Estimates for ideal, clean interfaces

[surrogate r2SCAN+rVV10] Fm-3m ThGe(100) on Fm-3m LuN(100) (remark: this method failed a lab check: work of separation): interfacial work of separation = 1 J/m2
[surrogate r2SCAN+rVV10] WS2 (0001) [P63/mmc]/NdAlO3 (10-11) [R-3c] interface: interfacial work of separation = 0.4 J/m2
[surrogate r2SCAN+rVV10] PdHg (110) [P4/mmm]/LiPd (10-10) [P-6m2] interface: interfacial work of separation = 2.4 J/m2
[surrogate r2SCAN+rVV10] Ba3P2O8 (0001) [R-3m]/Bi2OS2 (001) [P4/nmm] interface: interfacial work of separation = 0.3 J/m2
[surrogate r2SCAN+rVV10] CuCl (110) [F-43m]/AgGaTe2 (110) [I-42d] interface: interfacial work of separation = 0.2 J/m2
[surrogate r2SCAN+rVV10] Pm-3m Ni3Si(100) on R-3c ZnCO3(10-14) (remark: this method failed a lab check: work of separation): interfacial work of separation = 0.9 J/m2
[surrogate r2SCAN+rVV10] Nb3B4 (001) [Immm]/PrMg (110) [Pm-3m] interface: interfacial work of separation = 3 J/m2
[surrogate r2SCAN+rVV10] Pnma YF3(010) on P-3m1 Mg3Sb2(10-11): interfacial work of separation = 0.5 J/m2
[surrogate r2SCAN+rVV10] LaVO4 (011) [P21/c]/Ca2SnO4 (111) [Pbam] interface: interfacial work of separation = 1.2 J/m2
[surrogate r2SCAN+rVV10] AgInS2 (101) [I-42d]/NaBr (110) [Fm-3m] interface: interfacial work of separation = 0.4 J/m2
[surrogate r2SCAN+rVV10] Zr5Te4 (100) [I4/m]/Sr3BiN (110) [Pm-3m] interface (remark: this method failed a lab check: work of separation): interfacial work of separation = 0.5 J/m2
[surrogate r2SCAN+rVV10] YNi2 (111) [Fd-3m]/In (101) [I4/mmm] interface: interfacial work of separation = 2.8 J/m2
[surrogate r2SCAN+rVV10] Fddd RuAl2(101) on Pnma LaBO3(100): interfacial work of separation = 1.7 J/m2
[surrogate r2SCAN+rVV10] LaCuO3 (11-20) [R-3c]/K2S (110) [Fm-3m] interface (remark: this method failed a lab check: work of separation): interfacial work of separation = 1.2 J/m2
[surrogate r2SCAN+rVV10] RuB2 (001) [Pmmn]/Cu2ZnSiS4 (010) [Pmn21] interface (remark: this method failed a lab check: work of separation): interfacial work of separation = 1.8 J/m2
[surrogate r2SCAN+rVV10] NbTe2 (10-1) [C2/m]/NaF (100) [Fm-3m] interface (remark: this method failed a lab check: work of separation): interfacial work of separation = 0.2 J/m2
[surrogate r2SCAN+rVV10] Er (10-10) [P63/mmc]/Nb21S8 (110) [I4/m] interface: interfacial work of separation = 3.1 J/m2
[surrogate r2SCAN+rVV10] MoP (0001) [P-6m2]/Ti2GaC (0001) [P63/mmc] interface: interfacial work of separation = 4.9 J/m2
[surrogate r2SCAN+rVV10] YPtSb (100) [F-43m]/AgAlTe2 (101) [I-42d] interface: interfacial work of separation = 1.1 J/m2
[surrogate r2SCAN+rVV10] rock salt-type NaCl (001)–Os (0001) interface (remark: this method failed a lab check: a work of adhesion's change between two substrates): interfacial work of separation = 0.5 J/m2
[surrogate r2SCAN+rVV10] Pm-3m ScRh3(110) on P63/mmc Re(10-10): interfacial work of separation = 4.8 J/m2
[surrogate r2SCAN+rVV10] Cu2SnTe3 (010) [Imm2]/LaOBr (001) [P4/nmm] interface (remark: this method failed a lab check: work of separation): interfacial work of separation = 0.2 J/m2
[surrogate r2SCAN+rVV10] Ru4Si3 (001) [Pnma]/PdCu3 (100) [Pm-3m] interface: interfacial work of separation = 3.7 J/m2
[surrogate r2SCAN+rVV10] Mo2N (001) [I41/amd]/SrO (100) [Fm-3m] interface (remark: this method failed a lab check: work of separation): interfacial work of separation = 0.8 J/m2